Machine-learning estimates, not calculations

compound; theory; remark; W_sep [J/m²]
BeO(10−10)–TiAl(101) interface; ML-predicted r2SCAN+rVV10; this method failed a lab check: a work of adhesion's change between two substrates; 0.7
Fd-3m Pd13Te3(100)/Cmcm NbB(010) interface; ML-predicted r2SCAN+rVV10; -; 5.2
Fm-3m Ca(100)/I-4 Ni3P(110) interface; ML-predicted r2SCAN+rVV10; -; 2.3
P63mc ZnO(10-10)/P21 HfZrO4(10-2) [ferroelectric hafnia (210)] interface; ML-predicted r2SCAN+rVV10; -; 1.7
Pm-3m ZrRu(100)/I4/m Ti5Se4(100) interface; ML-predicted r2SCAN+rVV10; -; 2.2
Pnma SrRuO3(100)/Pnma LaInO3(100) interface; ML-predicted r2SCAN+rVV10; this method failed a lab check: work of separation; 3
Pbam PbZrO3(100)/F-43m TiNiSn(110) interface; ML-predicted r2SCAN+rVV10; -; 1.3
Pnma PdGe(111)/Fm-3m TaC(100) interface; ML-predicted r2SCAN+rVV10; -; 1.7
Fm-3m LuS(100)/Pm-3m TmTl(100) interface; ML-predicted r2SCAN+rVV10; -; 2.1
Pm-3m NiAl(111)/R-3m SmSI(0001) interface; ML-predicted r2SCAN+rVV10; this method failed a lab check: work of separation; 0.5
Im-3m Li(111) on Pm-3n Nb3Te(111); ML-predicted r2SCAN+rVV10; -; 1.9
P41212 Ti5Si4(001)/Pm-3m BaSnO3(100) interface; ML-predicted r2SCAN+rVV10; this method failed a lab check: work of separation; 2.8